Estimated by a model fitted to DFT

1. FeNi3(100)/Ba3SnO(100): surrogate r2SCAN+rVV10 W_sep 2.11 J m⁻²
2. vanadium aluminum carbide (10-10)/cubic germanium telluride (100): surrogate r2SCAN+rVV10 (remark: this method failed a lab check: work of separation) W_sep 1.14 J m⁻²
3. molybdenum(100)/hafnium monosilicide (210): surrogate r2SCAN+rVV10 W_sep 3.91 J m⁻²
4. titanium ditelluride (0001)/antimony trisulfide (100): surrogate r2SCAN+rVV10 (remark: this method failed a lab check: work of separation) W_sep 0.21 J m⁻²